ML estimates for materials that may not exist (not first-principles results)

Within ML-r²SCAN, Ni<sub>4</sub>AlSi<sub>3</sub> (R3, rhombohedral) is found to have a universal anisotropy of 0.11.

Within ML-r²SCAN, Ag3Zn4 (P63/m) is found to have a universal anisotropy of 0.7.

Within ML-r²SCAN, CaAs3 (C2/m) is found to have a universal anisotropy of 1.0.

Within ML-r²SCAN+rVV10, BaBe<sub>2</sub>Sb<sub>2</sub> (R-3m, rhombohedral) is found to have a universal anisotropy of 1.1.